Approximate values from a learned model for real and hypothetical materials (not first-principles results):

[ML-r2SCAN shifted to the HSE06 gap] La2Zr2S7 (Imm2): energy at which direct absorption first reaches 10 per micrometre = 2.62 eV
[ML-r2SCAN shifted to the HSE06 gap] Nb2RuPdBi2 (I-42d): energy at which direct absorption first reaches 10 per micrometre = 1.70 eV
[ML-r2SCAN+rVV10 shifted to the HSE06 gap] Sr3Ge2P4 (P21/c): energy at which direct absorption first reaches 10 per micrometre = 2.29 eV
[ML-r2SCAN shifted to the HSE06 gap] silver thioantimonite (R3c): energy at which direct absorption first reaches 10 per micrometre = 2.74 eV
[ML-r2SCAN+U shifted to the HSE06 gap] AgMg2GaF8 (Cmmm): energy at which direct absorption first reaches 10 per micrometre = 7.85 eV
[ML-r2SCAN+rVV10 shifted to the HSE06 gap] Ba3GeP4 (Pnma): energy at which direct absorption first reaches 10 per micrometre = 1.66 eV
[ML-r2SCAN+rVV10 shifted to the HSE06 gap] K2BaTiBr7Cl (Pc): energy at which direct absorption first reaches 10 per micrometre = 2.98 eV
[ML-r2SCAN+U shifted to the HSE06 gap] RaPd2O3 (Immm): energy at which direct absorption first reaches 10 per micrometre = 3.23 eV
[ML-r2SCAN+rVV10 shifted to the HSE06 gap] C18H14ClNO2 (P-3m1): energy at which direct absorption first reaches 10 per micrometre = 3.56 eV
[ML-r2SCAN+U+rVV10 shifted to the HSE06 gap] CoMoSeO6 (P43212): energy at which direct absorption first reaches 10 per micrometre = 4.02 eV
[ML-r2SCAN+U shifted to the HSE06 gap] Y3MnO6 (Cmc21): energy at which direct absorption first reaches 10 per micrometre = 3.63 eV
[ML-r2SCAN+U shifted to the HSE06 gap] Na2AsMoO6 (P21/c): energy at which direct absorption first reaches 10 per micrometre = 2.24 eV
[ML-r2SCAN+U shifted to the HSE06 gap] Sr4MnHfO8 (Cmmm): energy at which direct absorption first reaches 10 per micrometre = 4.26 eV
[ML-r2SCAN shifted to the HSE06 gap] Hf2ZnNiF12 (Fm-3m): energy at which direct absorption first reaches 10 per micrometre = 8.13 eV
[ML-r2SCAN+rVV10 shifted to the HSE06 gap] ordered ZnTe0.5S0.5 (P41212): energy at which direct absorption first reaches 10 per micrometre = 3.42 eV
[ML-r2SCAN+rVV10 shifted to the HSE06 gap] AlPSeS3 (P1): energy at which direct absorption first reaches 10 per micrometre = 4.11 eV
[ML-r2SCAN shifted to the HSE06 gap] K2SrRhO6 (C2/m): energy at which direct absorption first reaches 10 per micrometre = 1.46 eV
[ML-r2SCAN+U shifted to the HSE06 gap] KAlVF6 (Imma): energy at which direct absorption first reaches 10 per micrometre = 8.22 eV
[ML-r2SCAN+rVV10 shifted to the HSE06 gap] Cs2PdCl4F2 (C2/m): energy at which direct absorption first reaches 10 per micrometre = 3.29 eV
[ML-r2SCAN+rVV10 shifted to the HSE06 gap] TlLaSnI6 (P-31c): energy at which direct absorption first reaches 10 per micrometre = 3.63 eV
[ML-r2SCAN+rVV10 shifted to the HSE06 gap] Rb2LiYCl6 (Fm-3m): energy at which direct absorption first reaches 10 per micrometre = 6.73 eV
[ML-r2SCAN+rVV10 shifted to the HSE06 gap] C10H10W (P21/c): energy at which direct absorption first reaches 10 per micrometre = 3.18 eV
[ML-r2SCAN+rVV10 shifted to the HSE06 gap] Cs5AgO2Te (P4/mmm): energy at which direct absorption first reaches 10 per micrometre = 3.63 eV
[ML-r2SCAN+U shifted to the HSE06 gap] AgFe(SiO3)2 (R-3): energy at which direct absorption first reaches 10 per micrometre = 3.70 eV